A fitted model's guesses (not calculations):

monoclinic Mg3ZrN2 [No. 12] | ML-DFT (r2SCAN) | bulk resistivity at room temperature 20.0 μΩ cm
tetragonal Fe4Ta3O10 [No. 139] | ML-DFT (r2SCAN) | bulk resistivity at room temperature 76 μΩ cm
cubic Zr3NbN4 [No. 221] | ML-DFT (r2SCAN) | bulk resistivity at room temperature 23.5 μΩ cm
triclinic HfTaMo4 [No. 1] | ML-DFT (PBEsol) | bulk resistivity at room temperature 8.9 μΩ cm
monoclinic CePd3As2 [No. 12] | ML-DFT (r2SCAN) | bulk resistivity at room temperature 116 μΩ cm
hexagonal WNiP2 [No. 194] | ML-PBEsol + spin-orbit coupling | bulk resistivity at room temperature 23.9 μΩ cm
orthorhombic Sc5Br4S [No. 71] | ML-DFT (r2SCAN) | bulk resistivity at room temperature 128 μΩ cm
monoclinic Hf2Nb12Sn3B11 [No. 8] | ML-DFT (r2SCAN) | bulk resistivity at room temperature 29.3 μΩ cm
monoclinic Sr2CaNbO6 [No. 5] | ML-DFT (r2SCAN) | bulk resistivity at room temperature 106 μΩ cm
tetragonal Sc2NbPd9 [No. 123] | ML-DFT (r2SCAN) | bulk resistivity at room temperature 14.7 μΩ cm
MoFeP2 [P63/mmc] | ML-DFT (r2SCAN) | bulk resistivity at room temperature 36.7 μΩ cm
hexagonal RbGe2Ni3 [No. 191] | ML-DFT (r2SCAN) | bulk resistivity at room temperature 20.5 μΩ cm